Ba₅Bi₃ (P6₃/mcm, No. 193), neutral Bi monovacancy (V_Bi), bismuth-rich environment | ML-r²SCAN+rVV10 | formation energy: 3.45 eV
ordered inverse spinel magnesium orthostannate (P4₁22, No. 91), neutral Mg monovacancy (V_Mg), magnesium-rich environment | ML-DFT (r2SCAN) | formation energy: 9.85 eV
C₃H₈ClNO₂ (P2₁/c, No. 14), neutral H monovacancy (V_H), hydrogen-rich environment | ML-r²SCAN+rVV10 | formation energy: 2.01 eV
SrAg₂Ge₂ (I4/mmm, No. 139), neutral Ge monovacancy (V_Ge), germanium-rich environment | ML-DFT (r2SCAN) | formation energy: 1.49 eV
In₂Ag₂Hg₅SeS₈ (Cm, No. 8), neutral Hg monovacancy (V_Hg), mercury-rich environment | ML-DFT (r2SCAN) | formation energy: 1.50 eV
YMoBa₂ (Pnma, No. 62), neutral Y monovacancy (V_Y), yttrium-rich environment | ML-DFT (r2SCAN) | formation energy: 1.63 eV
thallium tellurite (Tl₂TeO₃) (Cm, No. 8), neutral O monovacancy (V_O), oxygen-rich environment | ML-DFT (r2SCAN) | formation energy: 2.39 eV
La₃Ir₂Zn₂Ge₄ (Immm, No. 71), neutral Zn monovacancy (V_Zn), zinc-rich environment | ML-DFT (r2SCAN) | formation energy: 1.08 eV